ML-r²SCAN predicts that the TiAl3/α-Ga2O3 (0001) metal-semiconductor junction has an interface energy per unit area of -3.33 J/m2.
ML-r²SCAN predicts that orthorhombic Ti8Be9VSi6 (Cmcm, #63) has a shear elastic modulus of 129 GPa.
ML-r²SCAN gives monoclinic SrY2ZnS5 (P2/m, #10) a formation energy per atom of -2.09 eV per atom.
ML-r²SCAN+U+rVV10 predicts that orthorhombic Fe2GaVO6 (Pna2_1, #33) has a bulk modulus B0 of 187 GPa.
ML-r²SCAN predicts that ScSrOxNy glass (Sc:Sr = 67:33, O:N = 88:12) (remark: a learned potential made the glass) has a predicted band gap including tail states of 2.94 eV.
ML-r²SCAN gives monoclinic Hf6Ta7Ni14Bi2B29 (P2_1/m, #11) a shear elastic modulus of 135 GPa.
ML-r²SCAN with HSE06 band edges predicts that the ScNi2Ga/diamond (100) metal-semiconductor junction (remark: this method failed a lab check) has a Schottky barrier to the conduction band of 4.07 eV.
ML-r²SCAN+rVV10 predicts that the (10-10) surface of Y3CuGeSe7 (P63) has a VBM depth below vacuum of 5.62 eV.
ML-r²SCAN+rVV10 with HSE06 band edges gives Pd (001) bonded to AlN (10−10) a Schottky barrier to the conduction band of 3.61 eV.
ML-r²SCAN+rVV10 with HSE06 band edges predicts that Pm-3m SrTl(100) on Cmc21 Bi2GeO5(110) (remark: this method failed a lab check) has a Schottky barrier to the conduction band of 0.08 eV.
ML-r²SCAN+rVV10 predicts that the (100) surface of C8H18N2O4 (C2/m) has a VBM depth below vacuum of 5.50 eV.
an ML model of a learned potential gives Mg0.51Si0.31La0.18O1.4 glass a density of 3.69 g/cm³.
ML-r²SCAN gives orthorhombic CaNd2Ga2O7 (Cmc2_1, #36) a hole effective mass of 2.60 m₀.
ML-r²SCAN+rVV10 predicts that trigonal SrCa2Sb2 (P-3m1, #164) has a bulk modulus B0 of 34.0 GPa.
ML-r²SCAN gives dilute-limit Mg incorporation in hexagonal close-packed Mo a heat of solution with respect to the pure elemental solute of 1.01 eV.
ML-r²SCAN gives a GaRu/HfO2 stack, with 7 interfacial O atoms per nm² (remark: a learned potential made the glass) an unrelaxed work of separation of 2.62 J/m2.
ML-r²SCAN gives rhombohedral Ba2Pd6BP (R-3m, #166) a bulk modulus B0 of 100 GPa.
ML-r²SCAN gives triclinic Mg6Nb2O11 (P1, #1) a low-frequency dielectric constant of 15.1.
ML-r²SCAN gives Al0.49Hf0.48Ti0.03O1.755 glass (remark: a learned potential made the glass) a DC dielectric constant of 14.2.
ML-r²SCAN predicts that a (0001) slab of hexagonal NaB4CN3 (P6_3/mmc, #194) has a VBM depth below vacuum of 1.61 eV.
ML-r²SCAN+rVV10 with HSE06 band edges gives the single-layer α-In2Se3 (octahedral In down)/Au (111) interface (remark: this method failed a lab check) a Schottky barrier to the conduction band of -0.43 eV.
ML-r²SCAN+rVV10 gives the (331) surface of MgBe3S4 (P-43m) an E_surf of 0.89 J/m2.
ML-HSE gives monoclinic GdSbI6 (C2, #5) an electronic part of the relative permittivity (εel) of 5.05.
ML-HSE predicts that CuTi11O24 (Immm) has a predicted band gap of 1.07 eV.